Output of a DFT surrogate for possibly hypothetical materials (not calculations)

ML-DFT-PBEsol gives Cs2NiPt3Sb4 (C222) a formation energy of -0.41 eV/atom.

ML-r²SCAN+rVV10 gives melt-quenched amorphous La0.5Zr0.45Ge0.05O1.75 (remark: a learned potential made the glass) an E_form of -3.64 eV/atom.

ML-r²SCAN+rVV10 with HSE06 band edges predicts that a Cl-for-O substitution (ClO) in WO(P2O7) (C2/m, no. 12) (remark: further charges may be stable) has a transition level ε(+1/0) measured from the VBM of 2.54 eV.

ML-hybrid DFT (HSE06) predicts that CuZn(SO4)2 (P2_1/c, no. 14) has an estimated band gap E_g of 4.01 eV.

ML-BEEF-vdW, on RPBE's structures gives Cr3Si(110) (Fm-3m, no. 225) an E_ads(O) from BEEF-vdW of -1.68 eV.

ML-DFT (r2SCAN) gives a neutral N vacancy in Ba5Si2N6 (C2/m) (N-rich) an energy of formation of 2.69 eV.

ML-r²SCAN+rVV10 with HSE06 band edges predicts that cubic CdTe (100) covered by hexagonal Be (0001) (remark: this method failed a lab check) has an electron injection barrier of 0.61 eV.

ML-hybrid DFT (HSE06) gives RuSeS(110) (P2_13, no. 198) (from the bulk band edges) an ionization potential (IP) of 5.96 eV.

ML-DFT (r2SCAN) gives Ag with Ga in solid solution (650 K) a ΔG_seg at grain boundaries of -0.19 eV.

ML-DFT (r2SCAN) gives amorphous SiO2/HfO2 with an oxide layer of 75% Mg and 25% Gd (remark: a learned potential made the glass; this method failed a lab check; the HfO2 is largely crystalline) a threshold-voltage change (ΔV_TH) of -0.375 V.

ML-DFT (r2SCAN) gives Tl4Sc3C3O12Br (P21/c) an optical dielectric constant of 3.97.

ML-hybrid DFT (HSE06) predicts that the (10-1) surface of RbTiSnCl6 (C2) (from the bulk band edges) has an ionization potential (IP) of 6.45 eV.

ML-DFT (r2SCAN) gives BeSnCrO6 (P-31c, no. 163) a modulus of elasticity in shear of 103 GPa.

ML-r²SCAN+D3 predicts that amorphous Ge18Ga7Se75 (remark: a learned potential made the glass) has an E_form of -0.17 eV/atom.

ML-r²SCAN with HSE06's shift predicts that melt-quenched amorphous La0.47Hf0.42Ta0.11O1.82 (remark: a learned potential made the glass; this method failed a lab check) has an estimated optical band gap E_g from the Tauc plot of 5.23 eV.

ML-DFT (r2SCAN) predicts that a neutral Pt monovacancy (VPt) in ScPt2P (Pnma, no. 62) (Pt-rich limit) has an energy of formation of 1.16 eV.

ML-HSE06 with spin–orbit coupling gives the In0.4375Ga0.5625As0.3125P0.6875/In0.1875Al0.25Ga0.5625As0.3125Sb0.6875 heterojunction (substrate: InAs(001)) (remark: this method failed a lab check) a VBM of In0.4375Ga0.5625As0.3125P0.6875 relative to In0.1875Al0.25Ga0.5625As0.3125Sb0.6875 of -0.31 eV.

ML-r²SCAN with HSE06 band edges predicts that an Al-for-Mg substitution (AlMg) in MgWO4 (P2/c, no. 13) (remark: further charges may be stable) has a transition level ε(+1/0) measured from the VBM of 4.08 eV.

ML-DFT (r2SCAN) predicts that LiScMgWN4 (Pna2_1, no. 33) (remark: without LO-TO splitting) has a maximum zone-center phonon frequency (no LO-TO splitting) of 918 cm⁻¹.

ML-QSGW predicts that Ba4ZrSn3O12 (P3_1, no. 144) has an estimated band gap E_g of 5.83 eV.

ML-r²SCAN+rVV10 predicts that the orthorhombic TiSi (110)/6H SiC (0001)B interface (remark: this method failed a lab check) has a work of interfacial separation of 3.54 J/m^2.

ML-hybrid DFT (HSE06) predicts that SrAlSi5O2N7 (P1, no. 1) has an estimated band gap E_g of 5.23 eV.

ML-DFT (r2SCAN) predicts that NaLuAs2Rh2O10 (P6_3/mmc, no. 194) has a total (electronic + ionic) dielectric constant of 11.4.

ML-DFT (r2SCAN) gives BeAgF5 (P21/c) (at 300 K) a lattice thermal conductivity without isotope scattering of 1.82 W/m-K.